Output of a DFT surrogate for real and hypothetical materials (not first-principles results)

* Mo2Co3Ir3 (Amm2, orthorhombic): ML-DFT-r2SCAN plasma frequency ω_p 2.84 eV